Machine-learning estimates, not calculations

- ScSe (100)/SiTe₂ (0001) stack: surrogate r²SCAN+rVV10 work of separation 1.27 J/m²
- Au (111)/tetragonal YSi₂ (001) stack: surrogate r²SCAN+rVV10 work of separation 2.27 J/m²
- I41md NbAs(001) on P4/mbm Mo3B2(110): surrogate r²SCAN+rVV10 work of separation 5.12 J/m²
- V (111)/SrSn₂As₂ (0001) stack: surrogate r²SCAN+rVV10 work of separation 2.7 J/m²
- Ru (101̄0)/Cr₃C (010) stack: surrogate r²SCAN+rVV10 work of separation 7.16 J/m²
- NbIr (101)/Ta₂N (112̄1̄) stack: surrogate r²SCAN+rVV10 work of separation 4.67 J/m²
- RbLuSe₂ (101̄1)/RbDyS₂ (101̄1) stack: surrogate r²SCAN+rVV10 work of separation 0.65 J/m²
- ScPt₃ (100)/NaHoS₂ (0001) stack: surrogate r²SCAN+rVV10 (remark: this method failed a lab check: work of separation) work of separation 0.97 J/m²
- BaCu₂O₂ (100)/YPO₄ (110) stack: surrogate r²SCAN+rVV10 work of separation 0.85 J/m²
- Fd-3m ScNi2(111) on R-3m KTbS2(0001): surrogate r²SCAN+rVV10 (remark: this method failed a lab check: work of separation) work of separation 0.44 J/m²
- CoCr₂O₄ (110)/GdScO₃ (001) stack: surrogate r²SCAN+rVV10 work of separation 3.15 J/m²
- Nb₃B₂ (110)/HfS₂ (0001) stack: surrogate r²SCAN+rVV10 (remark: this method failed a lab check: work of separation) work of separation 2.13 J/m²
- LaRu₂ (100)/Mg (0001) stack: surrogate r²SCAN+rVV10 work of separation 2.42 J/m²
- Al (100)/BiCuS₂ (001) stack: surrogate r²SCAN+rVV10 (remark: this method failed a lab check: work of separation) work of separation 1.04 J/m²
- rutile-type TiO₂ (101) covered by Y (0001): surrogate r²SCAN+rVV10 (remark: this method failed a lab check: a work of adhesion's change between two substrates) work of separation 3.13 J/m²
- CoAl (110)/YSi (010) stack: surrogate r²SCAN+rVV10 work of separation 2.5 J/m²
- Ti (101̄1)/NbC (100) stack: surrogate r²SCAN+rVV10 work of separation 3.72 J/m²
- ReO₃ (110) covered by CuPd (110): surrogate r²SCAN+rVV10 (remark: this method has passed no lab check, and failed one on pairs that react) work of separation 0.91 J/m²
- Fe₄N (110)/cubic LaAlO₃ (110) stack: surrogate r²SCAN+rVV10 (remark: this method failed a lab check: work of separation) work of separation 2.24 J/m²
- Pm-3n V3Sb(110) on Fd-3m YNi2(110): surrogate r²SCAN+rVV10 work of separation 4.43 J/m²
- Ir₄Si₅ (100)/CaCrO₄ (100) stack: surrogate r²SCAN+rVV10 (remark: this method failed a lab check: work of separation) work of separation 1.39 J/m²
- AlGaN₂ (010) [wurtzite (10-10)]/zinc-blende BN (100) stack: surrogate r²SCAN+rVV10 work of separation 2.53 J/m²
- CdSnAs₂ (110)/WS₂ (0001) stack: surrogate r²SCAN+rVV10 work of separation 0.23 J/m²
- Pmmn Cu3Al(100) on I4/mcm TlInSe2(110): surrogate r²SCAN+rVV10 (remark: this method failed a lab check: work of separation) work of separation 1.05 J/m²